Properties predicted by machine learning for real and hypothetical materials (not calculations)

1. glassy In-Si-Ge-O (cation ratio In:Si:Ge = 56:29:15): ML-DFT (r2SCAN) (remark: a learned potential made the glass) total dielectric constant (electronic + ionic) 10.9